Neural-network predictions for known or invented materials:

Calculations on Fe$_{2}$GaBiCaO$_{7}$ (Cmm2, no. 35) with ML-DFT-HSE06 yield a clamped-ion dielectric permittivity ε(∞) of 4.87.
With ML-r2SCAN+rVV10, we obtain for the (100) dimagnesium silicate surface (Fd$\bar{3}$m, no. 227) a valence band maximum below the vacuum level of 7.78 eV.
Calculations on Zr$_{4}$LuSc$_{2}$S$_{10}$ (Cm, no. 8) with ML-DFT-r2SCAN yield a bulk elastic modulus of 75 GPa.
Calculations on Bi$_{2}$LaLi (P4/nmm, no. 129) with ML-r2SCANh yield a predicted band gap E$_{g}$ of 0.00 eV.
Calculations on P42/mnm TiO2(100) on Pnnm CaCl2(010) with ML-r2SCAN+rVV10 with HSE06 band edges yield a valence band discontinuity ΔE$_{v}$ (positive if higher in the film) of -0.04 eV.
With ML-DFT-r2SCAN, we obtain for WHoBiO$_{6}$ (P$\bar{3}$1c, no. 163) (remark: without LO-TO splitting) a highest optical phonon frequency at Γ of 768 cm-1.
Calculations on the Ge$_{\mathrm{Cu}}$ defect in copper aluminum dioxide (P6$_{3}$/mmc, no. 194) with ML-r2SCAN with HSE06 band edges (remark: further charges may be stable) yield a charge-state transition level (0/-) referenced to the VBM of 2.65 eV.
With ML-DD-RSH-CAM, we obtain for the P$_{\mathrm{Si}}$ defect in ordered ZnSiSb$_{0.5}$As$_{1.5}$ (C2, no. 5) (remark: further charges may be stable) a charge-state transition level (0/-) referenced to the VBM of 1.31 eV.
With ML-r2SCAN+U and PBEsol+U, we obtain for ScPoSeO$_{5}$ (P2$_{1}$/c, no. 14) a static dielectric constant κ of 17.0.
With ML-DFT-r2SCAN, we obtain for the Mo$_{3}$Re–ZrO$_{2}$ interface (remark: a learned potential made the glass; this method failed a lab check) an effective work function of the metal on the dielectric of 4.03 eV.
With ML-DFT-r2SCAN, we obtain for a-Hf$_{0.9}$Zr$_{0.1}$O$_{2}$ (remark: a learned potential made the glass) an ε(0) of 19.8.
With ML-r2SCAN+rVV10, we obtain for cubic zirconium oxide sulfide a mean κ$_{lat}$ at 300 K with no phonon–isotope scattering (r2SCAN phonon BTE) of 10.2 W/mK.
With ML-DFT-r2SCAN, we obtain for amorphous Si44Ti38Ge18 oxide (remark: a learned potential made the glass) an ε(0) of 7.9.
Calculations on the Ge$_{\mathrm{P}}$ defect in Ga$_{7}$P$_{5}$Se$_{3}$ (Pmc2$_{1}$, no. 26) with an ML model of the study of a defect (r2SCAN+rVV10, against HSE06's band edges, with one trapped carrier's self-interaction removed) (remark: further charges may be stable) yield an energy of formation of the defect with the Fermi energy at the gap centre, in the growth limit that favours it of 0.26 eV.
With ML-r2SCAN+rVV10, we obtain for C$_{4}$H$_{10}$I$_{3}$NOSr (P2/c, no. 13) an effective mass (holes) of 2.15 m₀.
With ML-r2SCAN with HSE06 band edges, we obtain for the Te$_{\mathrm{N}}$ defect in Na$_{8}$N$_{2}$Te (I4$_{1}$md, no. 109) (remark: further charges may be stable) a charge-state transition level (+/0) referenced to the VBM of 1.87 eV.
Calculations on a-Si$_{0.7}$Y$_{0.3}$O$_{1.85}$ with ML-DFT-HSE06 (remark: a learned potential made the glass) yield a predicted band gap including tail states of 5.84 eV.
Calculations on a-Si$_{0.83}$Al$_{0.1}$B$_{0.07}$O$_{1.915}$ with ML-DFT-r2SCAN (remark: a learned potential made the glass) yield an ε(0) of 3.94.
Calculations on In(101) on BN(110) (zinc blende structure) with ML-r2SCAN+rVV10 (remark: this method failed a lab check) yield a W$_{sep}$ of 0.47 J m-2.
With ML-DFT-r2SCAN, we obtain for the Y$_{3}$Hf–Al$_{2}$O$_{3}$ interface (remark: a learned potential made the glass; this method failed a lab check) an effective work function of the metal on the dielectric of 3.41 eV.
Calculations on a neutral Pb vacancy in Ce2PbC2 (C2/c) (Pb-rich) with ML-DFT-r2SCAN yield a defect formation enthalpy ΔH$_{f}$ of 1.34 eV.
With ML-r2SCAN+rVV10, we obtain for Cu$_{3}$Au(111) on a Sr-terminated SrMoO$_{3}$(001) substrate (remark: this method failed a lab check) a W$_{sep}$ of 1.30 J m-2.
Calculations on a-Si$_{0.57}$Al$_{0.43}$O$_{x}$N$_{y}$ (N/(N+O) = 0.19) with ML-r2SCAN with HSE06's shift (remark: a learned potential made the glass; this method failed a lab check) yield a predicted E$_{Tauc}$ of 5.74 eV.
Calculations on the cubic Ca(100)/trigonal HfS$_{2}$(0001) interface with ML-r2SCAN+rVV10 (remark: this method failed a lab check) yield a W$_{sep}$ of 1.63 J m-2.